amorphous B2Sn2O7 on GaN was studied in ML-r2SCAN with hybrid band edges (remark: a learned potential made the glass; this method failed a lab check), where its CBO (B2Sn2O7 relative to GaN) equals 0.2 eV. Within ML-DFT (r2SCAN), Pt at infinite dilution in Nb is found to have a solution enthalpy referenced to the pure solute element of -1.9 eV. Within ML-r2SCAN with HSE06 band edges, InGaP2 (001) covered by YTe (remark: this method failed a lab check) is found to have an n-type barrier height of 0.7 eV. Al vacancy in Sr6Al3Fe6N13 (P-1) was studied in ML-hybrid DFT (HSE06) (remark: further charges may be stable), where its charge-state transition level (1+/0) referenced to the VBM equals 0.9 eV. Sr4PdTl3 (P4/mmm) was studied in ML-hybrid DFT (HSE06), where its estimated band gap E_g equals 0.0 eV. RbSO4F (P-1) was studied in ML-hybrid DFT (HSE06), where its ε_∞ equals 2.0. a Ti4O5 (100) [I4/m]/AlN (0001)A [P6_3mc] junction, lattice match 2 was studied in ML-r2SCAN+rVV10 (remark: this method failed a lab check), where its interface separation energy equals 3.5 J m⁻². The (0001) surface of TiV2GaTc2 (P3m1) was studied in ML-DFT (r2SCAN), where its H2O adsorption energy using the regularized-restored SCAN (r²SCAN) functional equals -0.8 eV. Cu on Fe's site in Fe2SiSe3S2 (R3m) was studied in ML-hybrid DFT (HSE06) (remark: further charges may be stable), where its acceptor ionization energy (0/1-) equals 0.5 eV. C9H11O3Ta (P1) was studied in ML-r2SCAN+rVV10, where its average electron effective mass equals 6 m0. SrNiGa4O8 (Imm2) was studied in ML-DFT (r2SCAN), where its ε_∞ equals 3.6. Within ML-r2SCAN+rVV10, GaAl6Sb7 (R3) (remark: without LO-TO splitting) is found to have a maximum zone-center phonon frequency (no LO-TO splitting) of 333 1/cm.